Machine-learning estimates, not calculations

| compound | method | remark | work of separation [J/m²] |
|---|---|---|---|
| orthorhombic Pt$_{2}$Ge$_{3}$(100)/hexagonal CdS(10$\bar{1}$0) junction | ML-predicted r²SCAN+rVV10 | this method failed a lab check: work of separation | 1.15 |
| P42/mnm TaO2(100) on R-3m Y2C(10-14) | ML-predicted r²SCAN+rVV10 | - | 1.73 |
| trigonal Co$_{2}$AlSi$_{2}$(01$\bar{1}$1)/tetragonal Cu$_{2}$ZnSnSe$_{4}$(100) junction | ML-predicted r²SCAN+rVV10 | this method failed a lab check: work of separation | 1.32 |
| P42/mnm IrO2(110) on Cmcm BaCu4S3(010) | ML-predicted r²SCAN+rVV10 | this method failed a lab check: work of separation | 1.04 |
| orthorhombic NiB(111)/tetragonal Nb$_{3}$B$_{2}$(100) junction | ML-predicted r²SCAN+rVV10 | - | 4.25 |
| Cu(001) on an IrSi(011) substrate | ML-predicted r²SCAN+rVV10 | this method has passed no lab check, and failed one on pairs that react | 3.09 |
| I4/mmm In(110) on I-42d AgAlTe2(101) | ML-predicted r²SCAN+rVV10 | this method failed a lab check: work of separation | 0.64 |
| Pm-3m BaMoO3(100) on Fm-3m SrS(100) | ML-predicted r²SCAN+rVV10 | this method failed a lab check: work of separation | 0.85 |
| Cmcm CaAg(010) on R-3m NaRhO2(10-14) | ML-predicted r²SCAN+rVV10 | this method failed a lab check: work of separation | 1.8 |
| tetragonal Si$_{3}$Ge(110) [diamond structure (100)]/cubic KMgH$_{3}$(100) junction | ML-predicted r²SCAN+rVV10 | - | 1.28 |
| cubic TaC(100)/cubic YMg(110) junction | ML-predicted r²SCAN+rVV10 | - | 2.62 |
| Ba(110) on a N-terminated tungsten carbide-structured TaN(10$\bar{1}$2) substrate | ML-predicted r²SCAN+rVV10 | this method has passed no lab check, and failed one on pairs that react | 2.23 |